Estimated by a model fitted to DFT

Compound, Theory, Remark, Work of separation [J/m²]
P63mc GaN(0001)B on Fm-3m Li2O(111), surrogate r2SCAN+rVV10, -, 1.9
CoPt(101) on A15 W(111), surrogate r2SCAN+rVV10, -, 4.97
Cmcm BaPd(010) on Ibam SiS2(010), surrogate r2SCAN+rVV10, this method failed a lab check: work of separation, 0.33
Sr(111) on OsB2(110) (ruthenium diboride structure), surrogate r2SCAN+rVV10, "this method has passed no lab check, and failed one on pairs that react", 2.16